Rough figures, taken from calculations and perturbed at random

Crystal & System & Method & Transition level above valence band (0/-1) [eV] \\
\hline
m-HfO$_{2}$ & Mg$_\text{Hf}$–W$_\text{Hf}$ pair & approximate hybrid DFT (HSE06) & 2.72 \\